According to ML-r2SCAN+rVV10, AlCu2BiS4 [I-42m] has a hole effective mass along the c axis of 2.36 m_e.
According to ML-r2SCAN+rVV10, MgCs2I3Cl [P-4m2] has a hole effective mass along the c axis of 7.2 m_e.
According to ML-r²SCAN, LiCa3Be3B3O9F4 [R3m] has a hole effective mass along the c axis of 5.9 m_e.
According to ML-r²SCAN, ScCsF4 [Cmcm] has a hole effective mass along the c axis of 7.2 m_e.
At the ML-r²SCAN level, WRuCs4O9 [Cmm2] shows a hole effective mass along the c axis of 23.0 m_e.
According to ML-r²SCAN, V2NaK3O7 [C2221] has a hole effective mass along the c axis of 10.7 m_e.
According to ML-r2SCAN+U, Li2MnPO4F [P21/c] has a hole effective mass along the c axis of 13.8 m_e.
According to ML-r²SCAN, TiGaMgN3 [P21] has a hole effective mass along the c axis of 1.81 m_e.
At the ML-r²SCAN level, TlNaO2 [R-3m] shows a hole effective mass along the c axis of 5.8 m_e.
At the ML-r²SCAN level, BiVO8Se2 [Aem2] shows a hole effective mass along the c axis of 1.95 m_e.
According to ML-r2SCAN+rVV10, potassium iodoplatinate (K2PtI6) [R-3] has a hole effective mass along the c axis of 1.58 m_e.
At the ML-r2SCAN+U level, SiNiF5 [Immm] shows a hole effective mass along the c axis of 6.6 m_e.
According to ML-r²SCAN, Mg2HfZrO6 [R3] has a hole effective mass along the c axis of 3.3 m_e.
According to ML-r²SCAN, CuIrS2 [R-3m] has a hole effective mass along the c axis of 0.63 m_e.
At the ML-r²SCAN level, K2CsBAs2 [C2/c] shows a hole effective mass along the c axis of 0.97 m_e.
According to ML-r²SCAN, SnBeN2 [Pna21] has a hole effective mass along the c axis of 1.38 m_e.
At the ML-r2SCAN+rVV10 level, AcSrRbCl6 [Pmmn] shows a hole effective mass along the c axis of 6.8 m_e.
According to ML-r2SCAN+rVV10, PdNaPS4 [I4/mcm] has a hole effective mass along the c axis of 0.73 m_e.
According to ML-r2SCAN+rVV10, C12H18Zr4O2 [C2/c] has a hole effective mass along the c axis of 2.20 m_e.
According to ML-r²SCAN, LaTeO4H [P212121] has a hole effective mass along the c axis of 5.7 m_e.
According to ML-r2SCAN+rVV10, PdCsAsS4 [I4/mcm] has a hole effective mass along the c axis of 1.60 m_e.
According to ML-r²SCAN, AlEuGeH [P3m1] has a hole effective mass along the c axis of 4.3 m_e.
According to ML-r2SCAN+U, cadmium aluminum oxide (CdAl2O4) [C2/c] has a hole effective mass along the c axis of 1.93 m_e.
At the ML-r2SCAN+rVV10 level, GaInCa2S5 [Cmc21] shows a hole effective mass along the c axis of 1.69 m_e.
According to ML-r²SCAN, WLi6O6 [I4/m] has a hole effective mass along the c axis of 2.82 m_e.
At the ML-r2SCAN+rVV10 level, Al2GaCsCl8 [R-3] shows a hole effective mass along the c axis of 11.7 m_e.
According to ML-r2SCAN+rVV10, Hg4Li3Cs3Cl4F10 [I41/a] has a hole effective mass along the c axis of 10.4 m_e.
At the ML-r2SCAN+rVV10 level, Cs2LiGaCl6 [P-3m1] shows a hole effective mass along the c axis of 5.1 m_e.
At the ML-r2SCAN+U level, CoYbO3 [Pnma] shows a hole effective mass along the c axis of 7.3 m_e.
According to ML-r2SCAN+U, Rb2PF4 [Imma] has a hole effective mass along the c axis of 6.8 m_e.
According to ML-r2SCAN+rVV10, Y6SeSBr12Cl2 [P3m1] has a hole effective mass along the c axis of 4.0 m_e.
According to ML-r2SCAN+rVV10, CsBiHgBr6 [P-1] has a hole effective mass along the c axis of 6.4 m_e.